Estimated by a model fitted to DFT

Within estimated r2SCAN+rVV10, Fe(110) [Im-3m] covered by MoSi$_{2}$(001) [I4/mmm] is found to have a work of separation of 4.48 J m-2.